ZnWO4 (No. 12), O diffusion via vacancies, ion charge: -2, path: the easiest | ML-HSE06 on a learned potential's paths | diffusion energy barrier: 0.69 eV
CdS0.75Te0.25/AlAs0.3125P0.1875Sb0.5 heterojunction (substrate: ZnTe(001)) | ML-HSE06 + spin-orbit coupling (remark: this method failed a lab check) | conduction-band offset (AlAs0.3125P0.1875Sb0.5 minus CdS0.75Te0.25): 0.74 eV
P213 PdGa(100) on F-43m ZnTe(110) | ML-r2SCAN+rVV10 with HSE06 band edges (remark: this method failed a lab check) | n-type Schottky barrier height: 1.33 eV
amorphous Si0.46Ta0.41Ti0.13O1.523N0.455 | an ML model of a learned potential | density ρ: 4.76 g/cm3
hexagonal Cd(10-10)/cubic CaS(100) Schottky contact | ML-r2SCAN+rVV10 with HSE06 band edges (remark: this method failed a lab check) | n-type Schottky barrier height: 1.08 eV
LaGa0.75Sc0.25O3/KNbO3 on YAl0.25Lu0.75O3(001) | an ML model of a dielectric-dependent hybrid + spin-orbit coupling (remark: this method failed a lab check) | valence-band offset (LaGa0.75Sc0.25O3 minus KNbO3): -0.15 eV
amorphous 82.4SiO2-10.6Nb2O5-7.1P2O5 (mol%) | ML-r2SCAN+rVV10 (remark: a learned potential made the glass) | formation energy E_f: -2.85 eV atom⁻¹
Ga2Rh3Ag (No. 225), (111)-oriented surface | ML-r²SCAN | Ead of N using r²SCAN: 0.24 eV
Cu3Mn4S8 (No. 160), (0001)-oriented surface | ML-r²SCAN | surface energy: 0.45 J m-2
HgInCr4Se8 (No. 216), Hg_In + In_Hg antisite pair, charge: 0 | ML-r²SCAN | site-exchange energy for two neighboring atoms: 0.07 eV
Li4CaN2 (No. 141) | ML-r²SCAN | high-frequency relative permittivity: 5.00
Sr2CaAs2 (No. 72), point defect V_As, in the growth that favours it most | ML-r2SCAN+rVV10 with HSE06 band edges (remark: further charges may be stable) | formation energy (EF = Eg/2): 0.96 eV